Machine-learning estimates (not calculations).

Ca2LaMn3Ge4Rh4 (space group Pm)
functional: ML-r2SCAN meta-GGA
plasma energy ħω_p: 2.23 eV